Surrogate-model predictions

According to estimated r2SCAN+rVV10, P6/mmm TiB2(10-11) on P63/mmc WB2(0001) has a W_sep of 5.3 J m⁻². At the estimated r2SCAN+rVV10 level, Pm-3m ErMg(100) on Pm-3m NdCd(110) shows a W_sep of 2.04 J m⁻². According to estimated r2SCAN+rVV10, P-421m AgYTe2(001) on I-43d Sc4C3(100) has a W_sep of 1.74 J m⁻². At the estimated r2SCAN+rVV10 level, a Mo(110) coating on Ta-terminated TaN(0001) (tungsten carbide structure) (remark: this method has passed no lab check, and failed one on pairs that react) shows a W_sep of 6.48 J m⁻². At the estimated r2SCAN+rVV10 level, a K3P(10-10)/SrIn2O4(100) junction shows a W_sep of 1.45 J m⁻². At the estimated r2SCAN+rVV10 level, Pa-3 PdAs2(110) on Pm-3m LaPb3(110) shows a W_sep of 1.7 J m⁻². At the estimated r2SCAN+rVV10 level, Fm-3m PmPo(100) on P-6m2 TaN(10-10) shows a W_sep of 1.5 J m⁻². According to estimated r2SCAN+rVV10, a Ta5Si3(110)/ThN(100) junction has a W_sep of 2.82 J m⁻². At the estimated r2SCAN+rVV10 level, a CoPt(100)/InOF(100) junction (remark: this method failed a lab check: work of separation) shows a W_sep of 1.61 J m⁻². According to estimated r2SCAN+rVV10, a MgAu(100)/MgSb2O6(100) junction (remark: this method failed a lab check: work of separation) has a W_sep of 2.91 J m⁻². At the estimated r2SCAN+rVV10 level, Pm-3m Ti3InN(111) on Fm-3m Co(100) shows a W_sep of 4.6 J m⁻². At the estimated r2SCAN+rVV10 level, Pm-3m Ti3AlN(100) on R3m CsGeI3(11-20) (remark: this method failed a lab check: work of separation) shows a W_sep of 1.66 J m⁻². According to estimated r2SCAN+rVV10, an AgAlTe2(101)/Bi2Te3(0001) junction has a W_sep of 0.2 J m⁻². According to estimated r2SCAN+rVV10, a GeSe(001)/UO2F2(0001) junction has a W_sep of 0.18 J m⁻². At the estimated r2SCAN+rVV10 level, P-6m2 NbN(10-10) on I4/mcm Ta5Ge3(110) shows a W_sep of 3.31 J m⁻². At the estimated r2SCAN+rVV10 level, a NbIr3(110)/Cu2SiSe3(010) junction (remark: this method failed a lab check: work of separation) shows a W_sep of 3.2 J m⁻².